Rough figures, taken from calculations and perturbed at random.

System: the In$_{0.5}$Al$_{0.5}$P/In$_{0.5}$Ga$_{0.5}$P(001) heterojunction with an interfacial H interstitial (areal density 1.55 × 10¹⁴ cm⁻²); functional: approximate HSE06; band offset shift (In$_{0.5}$Al$_{0.5}$P − In$_{0.5}$Ga$_{0.5}$P): about -0.06 eV.
Approximate r2SCAN+rVV10 with HSE06 band edges predicts the p-type Schottky barrier for I4/mmm In(001) on Pnma Ca2GeO4(100) (remark: this method failed a lab check: a barrier's change between two metals on one substrate) to be about 4.2 eV.
Method: approximate HSE06; property: segregation energy from bulk GaN; structure: the Zn-on-Ga or Zn-on-In substitutional defect at the interface of In$_{0.25}$Ga$_{0.75}$N on (0001) GaN (areal density 2.85 × 10¹⁴ cm⁻²); value: about -0.15 eV.
Approximate HSE06+SOC change in electron Schottky barrier height for As_Si at the a-Ti$_{0.50}$Si$_{0.50}$/Si contact (plane 5, site 1, 4 Si neighbours, sample 11): about -0.72 eV.
The valence band offset ΔE$_{v}$ (positive if lower in LaGa$_{0.5}$Sc$_{0.5}$O$_{3}$) for La0.5Y0.5Al0.75In0.25O3/LaGa0.5Sc0.5O3 on NaNbO3(001), according to approximate dielectric-dependent hybrid+SOC, is about -0.2 eV.
[approximate r2SCAN] The unrelaxed work of adhesion for Be$_{3}$Zr on an a-SiO$_{2}$ substrate (remark: a learned potential made the glass) is 2.5 J m⁻².
With the approximate HSE06 functional, the complex binding energy for Al$_\text{Si}^{-1}$ + Ti$_\text{Si}^{-1}$ → (Al$_\text{Si}$-Ti$_\text{Si}$)$^{-2}$ (positive means attraction) for Al on Si's site next to Ti on Si's site in β-Si3N4 (P63/m) works out to about -0.4 eV.
According to approximate HSE06+SOC, the conduction band offset ΔE$_{c}$ (positive if lower in CdS) for the CdS–ZnSeTe (Te content 56.25%) heterointerface grown on InP(001) equals about 0.89 eV.
Applied to a bilayer with LaOCl on top of BiOBr, approximate r2SCAN+rVV10 with HSE06 band edges gives the conduction band offset ΔE$_{c}$ (positive if lower in BiOBr) as 2.75 eV.
The predicted complex binding energy for neutral defects (positive means attraction) for an As–As defect pair (As$_\text{Te}$–As$_\text{Te}$) in CdTe (remark: the host may rearrange around As_Te–As_Te(0)), using approximate HSE06, is 0.56 eV.
The approximate r2SCAN+rVV10 with HSE06 band edges functional places the valence band offset ΔE$_{v}$ (positive if lower in SnS) for SnS on ZnPS3 (remark: this method failed a lab check: barrier for holes) at about -1.80 eV.
System: Al on Ga's site next to a vacancy of N in wurtzite GaN (P63mc); functional: approximate HSE06; (+3/+1) thermodynamic transition level above the valence band edge: 0.75 eV.
For Mo migration by the interstitial mechanism in Si (Fd-3m, diamond-cubic, charge 0) (remark: At the highest saddle the closed shell isn't the lowest electronic state; If the spin changes on the way, to 2 unpaired electrons, the barrier in r2SCAN could be as low as 2.26 eV; If the spin changes on the way, to 2 unpaired electrons, the barrier in HSE06 could be as low as 2.20 eV; If the spin changes on the way, to 4 unpaired electrons, the barrier in r2SCAN in the smaller cell could be as low as 2.32 eV), approximate r2SCAN gives the ΔE$_{m}$ for 3D migration as 2.9 eV.
Evaluating the segregation energy with respect to a bulk site for Sn_Si at the a-Ti$_{0.50}$Si$_{0.50}$/Si contact (plane 3, site 1, 4 Si neighbours, sample 11) with approximate HSE06+SOC gives about 0.0 eV.
